Surrogate-model predictions

According to surrogate HSE06, a Sb_Ge substitution next to selenium replacing a germanium atom in SiGe, ordered as zinc blende (the real alloy is random) (remark: shallow levels aren't counted) has a +3/+2 ionization level above the VBM of 0.34 eV. At the ML-predicted HSE06 level, the Te_N-K_i pair in wurtzite AlN (remark: shallow levels aren't counted) shows a transition level above valence band (+2/0) of 4.61 eV. According to ML-r2SCAN, Fe atom at an interstitial site, q = +3 in ZnO [P63mc] (wurtzite) has an energy barrier for diffusion (excluding formation) of 0.92 eV. According to surrogate HSE06, B at a site normally held by Hf and the Mn-on-Hf substitution side by side in monoclinic HfO2 (remark: shallow levels aren't counted) has a transition level above valence band (-1/-2) of 2.08 eV. At the ML-HSE06 level, the Ga_As substitutional defect adjacent to Al on the Ga sublattice in zinc-blende GaAs [F-43m] (remark: shallow levels aren't counted) shows a transition level for +1/0 relative to the VBM of 0.15 eV. At the surrogate HSE06 level, Pt substituting for Si paired with a Be atom at an interstitial site in diamond cubic Si (remark: shallow levels aren't counted) shows a transition level above valence band (0/-1) of 0.89 eV. At the ML-predicted HSE06 level, interstitial Be directly beside Al at an interstitial site in theta-Al2O3 shows a pair binding energy at total charge +3 of 0.04 eV. At the surrogate HSE06 level, the Al_Ge-Zr_Ge pair in tetragonal GeO2 (remark: shallow levels aren't counted) shows a location of ε(0/-1) above the valence band edge of 0.33 eV. At the ML-estimated HSE06 level, Na at a Hf site paired with a Cu atom at an interstitial site in Hf0.5Zr0.5O2 in hafnia's polar orthorhombic form, with Hf and Zr in alternate (001) planes (remark: shallow levels aren't counted) shows a ε(0/-1) − E_V of 1.29 eV. According to ML-predicted HSE06, the In_Ga-V_Ga pair in wurtzite GaN has a binding energy of the complex formed via In_Ga(0) + v_Ga(-3) → In_Ga–v_Ga(-3) of 0.09 eV. According to ML-estimated HSE06, S_O with a neighbouring V_O in the 0 charge state in rutile SnO2 has an activation energy for migration of 3.25 eV. At the ML-HSE06 level, Ga on Y's site next to Si on Y's site in bixbyite Y2O3 shows a binding energy (positive if they attract) (Ga_Y(0) + Si_Y(+1) → Ga_Y–Si_Y(+1)) of 0.67 eV.